ML-r²SCAN+rVV10 predicts that Ta-terminated Ta2N (0001) with a Pb (111) overlayer has a spacing of 2.42 Å. ML-r²SCAN+rVV10 predicts that Nb2O5 (110) with a Ta (110) overlayer has a spacing of 1.13 Å. ML-r²SCAN+rVV10 predicts that PtCoO2 (01−12) with a Cr (110) overlayer has a spacing of 1.53 Å. ML-r²SCAN+rVV10 gives Mo-terminated MoB2 (0001) with a Ba (110) overlayer a spacing of 2.91 Å.